Machine-learning estimates, not calculations

surrogate hybrid DFT (HSE06) run on α-Al₂O₃, substitutional Re impurity at the Al site paired with a substitutional Hf impurity at the Al site finished: complex binding energy (> 0 is attractive) for Hf_Al (q = -1) + Re_Al (q = -2) ⇌ (Hf_Al-Re_Al) (q = -3) = 1.57 eV
ML-hybrid DFT (HSE06) run on 4H-SiC (P63mc), S on C's site next to S on C's site (remark: shallow levels aren't counted) finished: (2+/4+) transition level above the valence band = 1.51 eV
estimated hybrid DFT (HSE06) run on monoclinic HfO₂, interstitial H atom paired with a substitutional Se impurity at the O site finished: complex binding energy (> 0 is attractive) for Se_O (q = +6) + Hᵢ (q = +1) ⇌ (Se_O-Hᵢ) (q = +7) = -1.01 eV
ML-estimated hybrid DFT (HSE06) run on rutile GeO₂ (P4₂/mnm), interstitial Na atom paired with a substitutional Li impurity at the Ge site (remark: shallow levels aren't counted) finished: (-/0) acceptor level above the valence band = 0.99 eV
ML-estimated hybrid DFT (HSE06) run on bixbyite In₂O₃, substitutional Ti impurity at the In site paired with a substitutional Be impurity at the In site (remark: shallow levels aren't counted) finished: (+/2+) double donor level above the valence band = 0.64 eV
surrogate hybrid DFT (HSE06) run on alpha-quartz SiO₂, interstitial Na atom paired with a substitutional As impurity at the O site finished: complex binding energy (> 0 is attractive) for As_O (q = 0) + Naᵢ (q = +1) ⇌ (As_O-Naᵢ) (q = +1) = 0.33 eV
surrogate DFT (r2SCAN) run on Ge (Fd-3m), Cu migration by the vacancy mechanism, diamond-cubic, on Ge's site, paired with a vacancy of Ge, charge -1 finished: migration barrier = 0.89 eV
surrogate hybrid DFT (HSE06) run on cubic Sc2O3 (Ia-3), interstitial Co next to interstitial N finished: complex binding energy (> 0 is attractive) for Coᵢ (q = +2) + Nᵢ (q = 0) ⇌ (Coᵢ-Nᵢ) (q = +2) = 0.76 eV